Task: estimate the ML-r²SCAN result for Fe$_2$NiBiAl (No. 123).
Answer: Pugh's ratio B/G 2.19